Throughout this document, values are a machine-learned model's estimates of what the named functional would produce, not calculations or measurements. Some random noise has been added.

We consider the K(110)/TaN-ended tungsten carbide-type TaN(10-11) junction incorporating Mg impurities at 3.2e14 cm⁻² (remark: this method has passed no lab check, and failed one on pairs that react), for which the estimated r2SCAN+rVV10 separation energy per unit area (after relaxation, impurity kept on the side that minimizes the energy) is 1.20 J/m².
The estimated r2SCAN+rVV10 work of separation (relaxed, with the impurity staying on whichever surface gives the lower energy) for Rh(111) on MnP-type PtSi(011) with F at 1/4 monolayer coverage trapped beneath the film (remark: this method has passed no lab check, and failed one on pairs that react) is 1.53 J/m2.
If estimated r2SCAN+rVV10 is used for B-ended VB2(0001) (aluminium diboride structure) coated with Pb(111), with 0.57 ML of Cl at the boundary (remark: this method has passed no lab check, and failed one on pairs that react), the resulting relaxed adhesion energy (work per area to split the interface, minimized over which surface keeps the impurity) is 0.4 J/m2.
For the relaxed interfacial work of separation of Bi(0001)/fluorite-type CoSi2(110) with 13.4 atoms/nm² of F between film and substrate (remark: this method has passed no lab check, and failed one on pairs that react), estimated r2SCAN+rVV10 yields about 0.5 J/m2.
Note that the estimated r2SCAN+rVV10 work of separation for the Ag(001)-on-W2C(111) (ζ-Fe2N structure) interface carrying F at a dose of 1.4e15 cm^-2 (remark: this method has passed no lab check, and failed one on pairs that react) is 1.3 J/m2.
Here the work of separation (relaxed separated slabs minus the joined interface, per unit area, with the impurity on its preferred side) for Ir(001)/fluorite-type CaF2(111) with 7.9e14 atoms/cm² of B between film and substrate (remark: this method failed a lab check: a work of adhesion's change between two substrates) is given by estimated r2SCAN+rVV10 as 1.1 J/m².
